Estimates from a network trained on simulations (not first-principles results):

Crystal  Space group  Case  Method  Remark  Result
a-SiO2–Sc2O3 (89.5 mol% SiO2, 10.5 mol% Sc2O3)  -  -  ML-hybrid DFT (HSE06)  a learned potential made the glass  predicted band gap including tail states 5.79 eV
Au2Si3  Pnma  -  ML-r2SCAN+rVV10  -  B0 116 GPa
a-GeO2–Ta2O5–TiO2 (86.2 mol% GeO2, 6.4 mol% Ta2O5, 7.4 mol% TiO2)  -  -  an ML model of a learned potential  -  mass density 3.69 g/cm³
VYO3  Imma  at 300 K  ML-r2SCAN+U  -  κ_lat without phonon-isotope scattering 4.7 W m-1 K-1
Mo3WS8  P-6m2  neutral missing molybdenum atom (VMo), Mo-rich  ML-r2SCAN+rVV10  -  defect formation energy 7.28 eV
Mo (110)/scheelite-structured HfGeO4 (112) interface  -  -  ML-r2SCAN+rVV10  this method failed a lab check  reversible work per unit area to separate the interface into two free surfaces 2.52 J/m2
C15H9BrCl2O  P1  -  ML-r2SCAN+rVV10  -  ΔHf -0.04 eV per atom
NpLaLiO5  C2/c  -  ML-hybrid DFT (HSE06)  -  predicted bandgap energy 3.81 eV
Ta5AlSb2  I4/mcm  (001) surface  ML-r2SCAN+rVV10  -  workfunction 3.96 eV
La2Pt2Al  I212121  -  ML-DFT (r2SCAN)  -  G 23.8 GPa
Zn3HgSe4  Pmn21  sodium-on-zinc substitution (NaZn)  ML-hybrid DFT (HSE06)  further charges may be stable  (0/+) charge transition level above the VBM 0.01 eV
BiNi2Mn  Pmmn  -  ML-r2SCAN+rVV10  -  bare plasma frequency ωpl 4.16 eV